Estimated by a model fitted to DFT

When a rhombohedral MoS2(0001)/Rb2S(111) junction is calculated with ML-estimated r2SCAN+rVV10, the work of separation (WoS) is 0.26 J/m². When a Li(100)/TaGe2(0001) junction is calculated with ML-estimated r2SCAN+rVV10, the work of separation (WoS) is 1.94 J/m².